Calculated results with some random noise added

Within approximate HSE06, the Ba_Hf-Y_Hf pair in m-HfO2 (remark: the host may rearrange around Ba_Hf–Y_Hf(+2); Ba_Hf–Y_Hf(0) has rearranged away from the named sites; the host may rearrange around Ba_Hf–Y_Hf(0)) is found to have a E(+2/0) − E_VBM of 0.52 eV.
Within approximate HSE06, In on Sn's site next to K on Sn's site in α-SnO (P4/nmm) is found to have a binding energy (positive if they attract) (In_Sn(-1) + K_Sn(-1) + 2 h⁺ → In_Sn–K_Sn(0)) of -0.35 eV.
The nearest-neighbour pair of B occupying one C site and the S_C substitutional defect in diamond was studied in approximate HSE06, where its binding energy (positive if they attract) (between neutral defects) equals 5.67 eV.
Fluorine at a nitrogen site beside beryllium replacing a gallium atom in wurtzite GaN was studied in approximate HSE06, where its binding energy when E_F lies at mid-gap equals 1.66 eV.
The H_i-H_i complex in bixbyite Sc2O3 was studied in approximate HSE06, where its 0/-2 charge-state transition energy above the VBM equals 4.56 eV.
Interstitial Cr immediately neighbouring substitutional Au on the Si site in diamond cubic Si was studied in approximate HSE06, where its energy gain upon Au_Si(0) + Cr_i(+1) → Au_Si–Cr_i(+1) equals 0.79 eV.
W at a site normally held by Hf immediately neighbouring Sc substituting for Hf in HfZrO4 (Pc) (an ordered alloy) was studied in approximate HSE06 (remark: some electrons of Sc_Hf–W_Hf(-4) may be the host's own; some electrons of W_Hf(-3) may be the host's own), where its association energy for Sc_Hf(-1) + W_Hf(-3) → Sc_Hf–W_Hf(-4) equals -0.29 eV.
Within approximate HSE06, a vacant S site and Nb at a site normally held by Mo side by side in bulk 2H-MoS2 is found to have a binding energy (positive if they attract) (Nb_Mo(-1) + v_S(-1) → Nb_Mo–v_S(-2)) of -0.61 eV.